| Compound | Space group | Method | Result |
|---|---|---|---|
| Gd2Te5O13 | P-1, No. 2 | ML-r²SCAN+rVV10 | m_h* 2.62 m0 |
| K3MnO3Se | R3c | ML-r2SCAN meta-GGA | m_h* 16.7 m0 |
| CuCr2V4O14 | P2_1/c, No. 14 | ML-r²SCAN+U | m_h* 12.9 m0 |
| C7H12Cl2O | P-1, No. 2 | ML-r²SCAN+rVV10 | m_h* 10.7 m0 |
| VNaO3 | Pmn2_1, No. 31 | ML-r2SCAN meta-GGA | m_h* 4.7 m0 |
| Cd9O2S7 | P2_1, No. 4 | ML-r²SCAN+rVV10 | m_h* 1.52 m0 |
| Au2AgKS2 | C2/m, No. 12 | ML-r²SCAN+rVV10 | m_h* 0.51 m0 |
| SrCuMnF6 | P-31c | ML-r²SCAN+U | m_h* 18.2 m0 |
| C17H20Cl2O | C2/c, No. 15 | ML-r²SCAN+rVV10 | m_h* 10.1 m0 |
| PdTlCsBr4 | Pmmm, No. 47 | ML-r²SCAN+rVV10 | m_h* 2.21 m0 |
| C14H17F2NO4 | P-1, No. 2 | ML-r²SCAN+rVV10 | m_h* 13.5 m0 |
| InRb3As2 | P-1, No. 2 | ML-r²SCAN+rVV10 | m_h* 2.85 m0 |
| Al4Te10PbO27 | Fmm2, No. 42 | ML-r²SCAN+rVV10 | m_h* 3.6 m0 |
| InGeAsS | P3m1 | ML-r²SCAN+rVV10 | m_h* 0.319 m0 |
| ZrSi2O6 | C2/c | ML-r2SCAN meta-GGA | m_h* 3.7 m0 |
| PbScLuS4 | R-3, No. 148 | an ML model of a calculation of effective masses (r²SCAN on HSE06+D3's structure, without spin-orbit coupling) | mean hole effective mass m_h* 0.56 m0 |
| ScZn3N3 | R3m, No. 160 | ML-r2SCAN meta-GGA | m_h* 0.92 m0 |
| TaFr2SCl5 | F-43m, No. 216 | ML-r²SCAN+rVV10 | m_h* 3.4 m0 |
| InY2O4Cl | I-4, No. 82 | ML-r2SCAN meta-GGA | m_h* 2.98 m0 |
| Ca3Y3Cu3Te4Se2S3 | Cmcm | ML-r²SCAN+rVV10 | m_h* 0.59 m0 |
| Ti2Ra5N6 | P-1, No. 2 | ML-r2SCAN meta-GGA | m_h* 3.5 m0 |
| C4H12MnN10S4 | Cc, No. 9 | ML-r²SCAN+rVV10 | m_h* 18.7 m0 |
| TiScSbO6 | Pna2_1, No. 33 | ML-r²SCAN+rVV10 | m_h* 3.5 m0 |
| ZrRb2Te3O12 | R-3m, No. 166 | ML-r2SCAN meta-GGA | m_h* 2.95 m0 |
| CdCaRb2Cs2Br8 | C2/m, No. 12 | ML-r²SCAN+rVV10 | m_h* 4.6 m0 |
| Ba2MnTiS6 | R-3m | ML-r2SCAN meta-GGA | m_h* 0.69 m0 |
| NbPW2O11 | R3, No. 146 | ML-r²SCAN+rVV10 | m_h* 4.1 m0 |
| Sc5O4F7 | C2, No. 5 | ML-r2SCAN meta-GGA | m_h* 3.4 m0 |
| CsK2H3 | P-3m1 | ML-r²SCAN+rVV10 | m_h* 1.18 m0 |
| NaKPbF6 | P312 | ML-r2SCAN meta-GGA | m_h* 28.6 m0 |
| BeC2O4·2H2O | C2/c, No. 15 | ML-r²SCAN+rVV10 | m_h* 7.8 m0 |
| Rb3AsSe3 | P2_13, No. 198 | ML-r²SCAN+rVV10 | m_h* 14.9 m0 |